These notes report only estimates from a machine-learned model of what the named methods would give, not calculations or measurements. Some random noise has been added.

The entry for Ga occupying one Si site at the interface between Os (hcp) and Si(110) (remark: an idealized interface) records the surrogate r2SCAN segregation energy (final minus initial energy as the dopant leaves the semiconductor interior for the best interface site) as -0.9 eV.
Turning to Ag(001) on rock salt-type TiN(110) with Mg at a coverage of 0.33 ML where the two meet (remark: this method has passed no lab check, and failed one on pairs that react), the surrogate r2SCAN+rVV10 relaxed separation work amounts to 2.1 J/m².
Method: surrogate HSE06; property: binding energy; structure: a pair of adjacent defects in Ga2O3 comprising substitutional Li on the Ga site and the Ag_i defect (remark: all defects neutral); value: 4.62 eV.
Within surrogate r2SCAN, the interfacial work of separation (both surfaces relaxed, impurity retained by the one that binds it more strongly) for Ta(110)/HfO2(110) (polar orthorhombic hafnia structure) with 5.5e14 atoms/cm² of O between film and substrate (remark: not checked against measurements) comes to 1.4 J/m2.
For the interface segregation energy (lowest-energy interface site minus semiconductor bulk site) of Te at a site normally held by Si at the amorphous Ta0.7Ga0.3O2.2/Si(001) interface (remark: an idealized interface; a learned potential made the glass), surrogate r2SCAN yields about -0.8 eV.
Q: What is the surrogate HSE06 binding energy for an interstitial Mo atom with the Sn_Hf substitutional defect as its nearest neighbour in HfO2 (P21/c) (remark: all defects neutral)? A: 0.9 eV.
The value we adopt for the surrogate HSE06 complex binding energy (sum of the two neutral formation energies minus that of the neutral pair) of the 1NN complex of Se at a site normally held by C with the Na_i defect in SiC (F-43m) is about 0.1 eV.
Question: For substitutional Fe on the Si site immediately neighbouring the Br_Si substitutional defect in SiGe (F-43m), what is the pair binding energy (neutral charge states, negative if unbound) in surrogate HSE06? Answer: 2.1 eV.
This section concerns Ge containing the B_i defect attached to a vacancy with one B on neighbouring lattice sites (remark: all defects neutral), whose stepwise interstitial binding energy in surrogate HSE06 is 5.4 eV.
Using surrogate HSE06, we find that the cumulative binding energy for a dopant-vacancy complex of composition Te2BiV in Si (Fd-3m) (remark: all defects neutral) is 7.69 eV.
If surrogate r2SCAN is used for a substitutional P atom at the interface that Si(111) forms with Cu (remark: an idealized interface), the resulting interfacial segregation energy is -0.9 eV.
Evaluating the relaxed film-substrate work of separation for the interface between Au(001) and IrO2(100) (rutile structure) containing F at 5.9 atoms per nm² (remark: not checked against measurements) with surrogate r2SCAN gives 1.0 J/m2.
The surrogate r2SCAN prediction for the interface segregation energy (referenced to the dopant inside the semiconductor, negative if the best interface site attracts it) of a single C atom replacing Si at the interface of Al on Si(110) (remark: an idealized interface) is about -0.7 eV.
